Estimated by a model fitted to DFT

Q: What does estimated r²SCAN+rVV10 give for the TaN(10-11) [P-6m2]/B3 BeTe(110) interface (remark: this method failed a lab check: work of separation)?
A: The separation work is 2.06 J/m².

Task: estimate the estimated r²SCAN+rVV10 result for Pm-3m NbIr3(111) on P4/mmm FePt(001).
Answer: separation work 5 J/m²

Q: What does estimated r²SCAN+rVV10 give for the hexagonal MoP(10-10)/rhombohedral RbHoSe2(11-20) interface (remark: this method failed a lab check: work of separation)?
A: The separation work is 0.78 J/m².

Q: What does estimated r²SCAN+rVV10 give for the orthorhombic IrGe(001)/orthorhombic Cu3Sn(001) interface?
A: The separation work is 2.39 J/m².

Task: estimate the estimated r²SCAN+rVV10 result for the bcc Cr(110)/orthorhombic Si2N2O(110) interface (remark: this method failed a lab check: work of separation).
Answer: separation work 2.39 J/m²

Task: estimate the estimated r²SCAN+rVV10 result for the monoclinic CoGe(100)/rhombohedral Ni3Se2(10-11) interface.
Answer: separation work 1.53 J/m²

Task: estimate the estimated r²SCAN+rVV10 result for the cubic CaO(100)/orthorhombic BaBr2(100) interface.
Answer: separation work 0.29 J/m²

Q: What does estimated r²SCAN+rVV10 give for the tetragonal Mo5Si3(100)/orthorhombic Ti9Se2(010) interface?
A: The separation work is 3.17 J/m².

Q: What does estimated r²SCAN+rVV10 give for Cmcm Pd3S(001) on R3m MoS2(0001) (remark: this method failed a lab check: work of separation)?
A: The separation work is 1.04 J/m².

Q: What does estimated r²SCAN+rVV10 give for Pm-3m AuZn(110) on F-43m BP(100) (remark: this method failed a lab check: work of separation)?
A: The separation work is 2.07 J/m².

Q: What does estimated r²SCAN+rVV10 give for the hexagonal VB2(10-11)/tetragonal AlInP2(100) [zincblende (110)] interface (remark: this method failed a lab check: work of separation)?
A: The separation work is 1.58 J/m².

Q: What does estimated r²SCAN+rVV10 give for the α-Ga(001)/tetragonal SnO2(100) interface (remark: this method failed a lab check: work of separation)?
A: The separation work is 0.95 J/m².

Q: What does estimated r²SCAN+rVV10 give for Pm-3m TlCl(110) on Cmcm Ta3N5(001)?
A: The separation work is 1.04 J/m².

Q: What does estimated r²SCAN+rVV10 give for the cubic ZnGa2O4(111)/cuprite Cu2O(111) interface?
A: The separation work is 1.89 J/m².

Task: estimate the estimated r²SCAN+rVV10 result for Al(111) on B-ended MoB2(0001) (rhombohedral MoB2 structure) (remark: this method has passed no lab check, and failed one on pairs that react).
Answer: ideal work of separation (W_sep) 2.48 J/m²

Q: What does estimated r²SCAN+rVV10 give for the rhombohedral Ti2O3(0001)/orthorhombic Si2N2O(010) interface (remark: this method failed a lab check: work of separation)?
A: The separation work is 2.86 J/m².

Task: estimate the estimated r²SCAN+rVV10 result for the cubic TiW(100) [bcc (100)]/L12-ordered CuAu3(100) interface.
Answer: separation work 4 J/m²

Task: estimate the estimated r²SCAN+rVV10 result for the NaCl-type NaI(110)/cubic PbTe(110) interface.
Answer: separation work 0.6 J/m²

Task: estimate the estimated r²SCAN+rVV10 result for the cubic LaMg(100)/hexagonal ScB2(10-11) interface.
Answer: separation work 2.14 J/m²

Q: What does estimated r²SCAN+rVV10 give for the interface between Cu(111) and LaAlO3(11−20) (rhombohedral perovskite structure) (remark: this method failed a lab check: a work of adhesion's change between two substrates)?
A: The ideal work of separation (W_sep) is 1.04 J/m².

Task: estimate the estimated r²SCAN+rVV10 result for the orthorhombic HfSi2(010)/TiAl3-type NbGa3(101) interface.
Answer: separation work 3.08 J/m²

Task: estimate the estimated r²SCAN+rVV10 result for the C49 ZrSi2(010)/rhombohedral ZnTiO3(0001) interface (remark: this method failed a lab check: work of separation).
Answer: separation work 1.92 J/m²

Q: What does estimated r²SCAN+rVV10 give for the tetragonal ZrS(001)/tetragonal BaTiO3(100) interface (remark: this method failed a lab check: work of separation)?
A: The separation work is 0.85 J/m².

Task: estimate the estimated r²SCAN+rVV10 result for the monoclinic PbTi3O7(100)/cubic GaP(110) interface.
Answer: separation work 0.95 J/m²